* KNaPrTaO5 (space group P21): ML-r²SCAN formation energy -2.9 eV per atom
* In0.4375Al0.5625P0.625Sb0.375/Al0.25Ga0.75As0.0625Sb0.9375, (001) orientation, at the in-plane lattice constant of InP: ML-HSE06+SOC (remark: this method failed a lab check) E_c(Al0.25Ga0.75As0.0625Sb0.9375) - E_c(In0.4375Al0.5625P0.625Sb0.375) 0.1 eV
* HfO2 (100) (P42/nmc)/SbI3 (10-11) (R-3): ML-r2SCAN+rVV10 with HSE06 band edges E_v(HfO2) - E_v(SbI3) -1.7 eV
* Cr (space group No. 229), dilute-limit Ta incorporation: ML-r²SCAN solution energy relative to the elemental solute 0.6 eV
* Rh2BiSb (space group P-6m2), (11-21) surface: ML-DFT-LDA electron work function 4.7 eV
* RuSb2 (110) (Pnnm)/YI3 (0001) (R-3): ML-r2SCAN+rVV10 with HSE06 band edges E_v(RuSb2) - E_v(YI3) 1.8 eV
* Al9HgMg2Zn6 (space group No. 156): ML-r²SCAN mean linear CTE at 300 K 19 ×10⁻⁶ K⁻¹
* SbTm (space group No. 12): ML-r2SCAN+rVV10 formation energy -1.2 eV per atom
* YZn12 on diamond(001): ML-r2SCAN with HSE06 band edges (remark: this method failed a lab check) Schottky barrier Φ_n 4.6 eV
* HfNi8O24Sn7 (space group No. 2): ML-r2SCAN+U bulk modulus B 193 GPa
* ScMgPO (space group Pm): ML-HSE formation energy -2.1 eV per atom
* Li3Tb5Te8 (space group No. 166): ML-r2SCAN+rVV10 formation energy -1.6 eV per atom
* TaSi2 on SiGe(110): ML-r²SCAN interfacial energy 1.6 J/m²
* GaHo2Sc (space group No. 123): ML-r2SCAN, from the Fermi surface mean free-carrier plasma frequency ω_pl 3.1 eV
* amorphous Al59Ta41 oxide: ML-r2SCAN with HSE06's shift (remark: a learned potential made the glass; this method failed a lab check) predicted Tauc bandgap E_g 4.9 eV
* Ca3In2N4 (space group No. 19), neutral nitrogen vacancy, nitrogen chemical potential at its upper limit: ML-r²SCAN formation energy E_f 1.2 eV
* polar orthorhombic hafnia-type HfO2 (110) covered by CuPd (110): ML-r2SCAN+rVV10 with HSE06 band edges Schottky barrier Φ_n 3.2 eV
* Na2USb2Se6 (space group C2/m): ML-r2SCAN+rVV10 m_h 2.0 mₑ
* F3K2 (space group No. 10): ML-HSE predicted VBM–CBM gap 3.7 eV
* Hg5Sn3Sr2 (space group No. 36): ML-r²SCAN predicted VBM–CBM gap 0.0 eV
* amorphous In83W12P5 oxide: ML-r2SCAN+rVV10 (remark: a learned potential made the glass) Young's modulus 93 GPa
* Td-MoTe2/1L WSe2: ML-r2SCAN+rVV10 with HSE06 band edges (remark: this method failed a lab check) Schottky barrier Φ_n 1.2 eV
* Zr5Ge3/InP (110): ML-r²SCAN interfacial energy -0.1 J/m²
* C8Sc19N2O2PS2 (space group P-1): ML-r2SCAN+rVV10 predicted VBM–CBM gap 0.0 eV
* CaHf2N4Ti (0001) surface (space group No. 166): ML-r²SCAN surface energy σ 1.7 J/m²
* P63/mmc Ti2AlN(10-10) on R-3m GeSb2Te4(0001): ML-r2SCAN+rVV10 with HSE06 band edges (remark: this method failed a lab check) Schottky barrier Φ_n -0.1 eV
* ordered Zr0.5Ti2.5Nb (space group No. 139): ML-r²SCAN ω_p 3.8 eV
* F20La6Pd2S6Sr5 (space group No. 143), fluorine-on-strontium antisite defect: ML-DD-RSH-CAM (remark: further charges may be stable) (+1/0) level relative to the valence band maximum 0.9 eV
* Sr2SnS4 (space group P21/m), (210) surface, from the bulk band edges: ML-HSE E_vac − E_VBM 5.5 eV
* amorphous S13Si12Se75: an ML model of a learned potential mass density ρ_m 3.5 g/cc
* Au2CdS4Si (space group No. 10): ML-r2SCAN+rVV10, quasi-harmonic to first order α_V/3 at 300 K (r2SCAN) 8 ×10⁻⁶ K⁻¹
* Er3Si5 on diamond(001): ML-r²SCAN interfacial energy 3.6 J/m²